Tl(0001)/VN(110) (rock salt type) stack
functional: ML-r2SCAN+rVV10
remark: this method failed a lab check
work of separation: 1.46 J/m^2

BiScTe₃ in R3m, Al incorporated on the Te sublattice
functional: ML-HSE06 hybrid DFT
remark: further charges may be stable
ε(0/1−) − Ev: 0.27 eV